Estimated by a model fitted to DFT

cubic Pd₃Sn(110)/tetragonal AgGaS₂(101) stack | ML-predicted r2SCAN+rVV10 (remark: this method failed a lab check: work of separation) | work of separation 1.65 J/m²